compound & space group & system & functional & remark & result \\
\hline
TiO2 & P21/c & interstitial H, in the growth that favours it most & ML-r2SCAN with HSE06 band edges & further charges may be stable & defect formation energy E^f for a mid-gap Fermi level 0.32 eV \\
MgSbSiF9 & R3c, no. 161 & Ru at the Mg position (Ru_Mg), at the allowed chemical potentials that minimize its formation energy & ML-r2SCAN+rVV10 with HSE06 band edges & further charges may be stable & defect formation energy E^f for a mid-gap Fermi level 1.38 eV \\
Ba2SnO4 & Cmmm, no. 65 & O monovacancy (V_O), at the allowed chemical potentials that minimize its formation energy & ML-r2SCAN with HSE06 band edges & further charges may be stable & defect formation energy E^f for a mid-gap Fermi level 0.07 eV \\
RbAs4F13 & I-4, no. 82 & Si at the As position (Si_As), at the allowed chemical potentials that minimize its formation energy & ML-r2SCAN with HSE06 band edges & further charges may be stable & defect formation energy E^f for a mid-gap Fermi level 2.38 eV \\
LiBa2ReN4 & P21/m & S on N's site, in the growth that favours it most & ML-r2SCAN with HSE06 band edges & further charges may be stable & defect formation energy E^f for a mid-gap Fermi level 1.68 eV \\
MgHgSi2As4 & I-4 & interstitial Cu & an ML model of the study of a defect (r2SCAN, against HSE06's band edges) & further charges may be stable & ΔE_f of the defect at midgap under optimal growth conditions for its formation 1.11 eV \\
BaLa2Al2TiO9 & P3c1, no. 158 & Li at an interstitial site (Li_i) & an ML model of the study of a defect (r2SCAN, against HSE06's band edges) & further charges may be stable & ΔE_f of the defect at midgap under optimal growth conditions for its formation 0.89 eV \\
RaZn7O8 & Cm, no. 8 & F at an interstitial site (F_i), at the allowed chemical potentials that minimize its formation energy & ML-r2SCAN with HSE06 band edges & further charges may be stable & defect formation energy E^f for a mid-gap Fermi level 1.79 eV \\
C10H13N3O & P21, no. 4 & N monovacancy (V_N), at the allowed chemical potentials that minimize its formation energy & ML-r2SCAN with HSE06 band edges & further charges may be stable & defect formation energy E^f for a mid-gap Fermi level 1.60 eV \\
Ba2DyNbO6 & P21/c & Dy on Nb's site, in the growth that favours it most & ML-r2SCAN with HSE06 band edges & further charges may be stable & defect formation energy E^f for a mid-gap Fermi level -0.14 eV \\
CaLuCuSe3 & Cmcm, no. 63 & Cu interstitial (Cu_i), at the allowed chemical potentials that minimize its formation energy & ML-r2SCAN+rVV10 with HSE06 band edges & further charges may be stable & defect formation energy E^f for a mid-gap Fermi level 1.07 eV \\
Li3Ba3AlP4 & P63mc, no. 186 & Se at the P position (Se_P) & an ML model of the study of a defect (r2SCAN, against HSE06's band edges, with one trapped carrier's self-interaction removed) & further charges may be stable & ΔE_f of the defect at midgap under optimal growth conditions for its formation 0.20 eV \\
BaScAuSeS2 & Cmcm, no. 63 & Sc monovacancy (V_Sc), at the allowed chemical potentials that minimize its formation energy & ML-r2SCAN+rVV10 with HSE06 band edges & further charges may be stable & defect formation energy E^f for a mid-gap Fermi level 0.63 eV \\
Rb2AgBi & Cmcm, no. 63 & Bi interstitial (Bi_i), at the allowed chemical potentials that minimize its formation energy & ML-r2SCAN+rVV10 with HSE06 band edges & further charges may be stable & defect formation energy E^f for a mid-gap Fermi level 1.62 eV \\
BaMgBiF & P4/nmm & F vacancy, in the growth that favours it most & ML-r2SCAN+rVV10 with HSE06 band edges & further charges may be stable & defect formation energy E^f for a mid-gap Fermi level 0.40 eV \\
CdGa4P4Se & R3m, no. 160 & Dy at the Cd position (Dy_Cd), at the allowed chemical potentials that minimize its formation energy & ML-r2SCAN with HSE06 band edges & further charges may be stable & defect formation energy E^f for a mid-gap Fermi level 1.71 eV \\